Surrogate-model predictions

Calculations on an Y atom occupying an Al site beside Fe replacing an Al atom in α-Al2O3 with ML-HSE06 yield a complex binding energy, Fe_Al(-2) + Y_Al(0) → Fe_Al–Y_Al(-2) of 0.42 eV.

With ML-estimated HSE06, we obtain for the nearest-neighbour pair of interstitial Be and one Be atom in an interstitial position in HfO2 in Pca21 a binding energy for Be_i(0) + Be_i(+2) → Be_i–Be_i(+2) of 0.44 eV.

Calculations on a nearest-neighbor pair of calcium substituting for aluminum and carbon at an aluminum site in wurtzite AlN in P63mc with ML-predicted HSE06 (remark: shallow levels aren't counted) yield a -1/-2 thermodynamic level below the CBM of 1.02 eV.

With surrogate HSE06, we obtain for the As-on-Ga substitution in the first coordination shell of a single Mg atom replacing Ga in wurtzite GaN in P63mc (remark: shallow levels aren't counted) an energy of the +1/-1 transition above the valence band top of 2.93 eV.

With estimated r2SCAN, we obtain for interstitial P atoms in charge state +3 in zinc-blende AlAs a hopping barrier for long-range diffusion of 1.31 eV.

Calculations on Ag replacing a C atom next to substitutional Sc on the Si sublattice in 4H-SiC in P63mc with surrogate HSE06 yield a fixed-charge binding energy (q = 0) of 1.42 eV.

With ML-predicted HSE06, we obtain for the 1NN complex of Al occupying one Si site with a single Cr interstitial in β-Si3N4 a complex binding energy with E_F at mid-gap of 0.88 eV.

With ML-HSE06, we obtain for the Fe_i-O_i pair in HfZrO4 in Pc (an ordered alloy) a binding energy (positive if they attract) (between neutral defects) of 2.76 eV.